# A fitted model's guesses for known or invented materials

Calculations on Rh3Te4 (Fd-3m) with ML-r2SCAN yield an elastic constant (C12) of 71 GPa.

With ML-r2SCAN, we obtain for Zr4AlC2S (P-6m2) an elastic constant (C12) of 72 GPa.

With ML-r²SCAN+rVV10, we obtain for Sb3In2S (P-3m1) an elastic constant (C12) of 32 GPa.

With ML-r2SCAN, we obtain for LaNi2CuF8 (P-1) an elastic constant (C12) of 55 GPa.

Calculations on Cs2CuNbS4 (Fddd) with ML-r²SCAN+rVV10 yield an elastic constant (C12) of 14 GPa.

With ML-r2SCAN, we obtain for Sr2YAg5Te6 (C2/m) an elastic constant (C12) of 30 GPa.

Calculations on Sr3RhCu3 (C2/m) with ML-r2SCAN yield an elastic constant (C12) of 29 GPa.

With ML-r2SCAN, we obtain for Sr3In5 (Cmcm) an elastic constant (C12) of 23 GPa.

With ML-r2SCAN, we obtain for Nb2Pd5Au5 (C2/m) an elastic constant (C12) of 162 GPa.

With ML-r2SCAN, we obtain for Ta3Te2WC2 (P2_1/m) an elastic constant (C12) of 59 GPa.

With ML-r2SCAN, we obtain for LiBiP2O7 (P2_1) an elastic constant (C12) of 30 GPa.

Calculations on C16H20CoN14Se2 (P-1) with ML-r²SCAN+rVV10 yield an elastic constant (C12) of 11 GPa.